Surrogate-model predictions

P4132 Ta3Al2C(110) on Fm-3m Pd(111) by estimated r²SCAN+rVV10 -> work of separation W_sep 5.21 J/m²
rhombohedral Ti5Al2C3(0001) covered by D8m W5Si3(101) by estimated r²SCAN+rVV10 -> work of separation W_sep 4.55 J/m²
hexagonal Nb5N6(10-12) covered by face-centered cubic Rh(111) by estimated r²SCAN+rVV10 -> work of separation W_sep 3.06 J/m²
Chevrel-phase Mo3Te4(10-11) covered by cubic HfW2(110) by estimated r²SCAN+rVV10 -> work of separation W_sep 2.49 J/m²